README: all listed values are machine-learned estimates of what the stated method would give and should not be cited as calculations or measurements. Some random noise has been added.

Density functional theory with surrogate r2SCAN puts the interfacial work of separation (both surfaces relaxed, impurity retained by the one that binds it more strongly) for an interface holding a sheet density of 3.1e14 P atoms per cm² between Ta(110) and CaF2(111) (fluorite structure) (remark: not checked against measurements) at 0.1 J/m2.
For the Au(111)/MoC(10-10) (tungsten carbide structure) interface after the addition of a sheet density of 1.3e15 N atoms per cm² (remark: not checked against measurements), the interfacial work of separation at the surrogate r2SCAN level of theory is 0.2 J/m².
Checked the surrogate r2SCAN work of adhesion (energy per area to part the interface into relaxed surfaces, leaving the impurity where the energy is lower) for an overlayer of NiAl(110) on VSi2(11-21) (C40 structure) with Cr at 7.6 atoms per nm² at the buried interface (remark: not checked against measurements) and got 2.9 J/m2.
In the surrogate r2SCAN+rVV10 description of a layer of Ag(001) on a substrate of Ta-ended TaN(0001) (ε-TaN structure) with 0.87 ML of F sandwiched between them (remark: this method has passed no lab check, and failed one on pairs that react), the relaxed adhesion energy (work per area to split the interface, minimized over which surface keeps the impurity) is 0.43 J/m².
Checked the surrogate r2SCAN relaxed work of separation for Rh(111) in contact with delafossite-type PtCoO2(01-12) across an interface containing 11.6 F atoms per square nanometre (remark: not checked against measurements) and got 0.9 J/m2.
As for Pb(111) in contact with X1 oxyorthosilicate-type La2SiO5(100) across an interface containing an amount of Mn equivalent to 1/3 ML (remark: not checked against measurements), the work of separation (relaxed separated slabs minus the joined interface, per unit area, with the impurity on its preferred side) with surrogate r2SCAN comes out at 0.20 J/m².
When Li(110) deposited over S impurities at 3.1e14 cm⁻² on ζ-Fe2N-type Mo2C(111) (remark: not checked against measurements) is treated with surrogate r2SCAN, the relaxed work of adhesion is 1.9 J/m².
In surrogate r2SCAN+rVV10, the relaxed work of separation (impurity left on the energetically preferred surface) associated with corundum-type Al2O3(0001) covered first with 5.1e14 atoms/cm² of O and then with Bi(0001) (remark: this method failed a lab check: a work of adhesion's change between two substrates) is about 1.38 J/m².
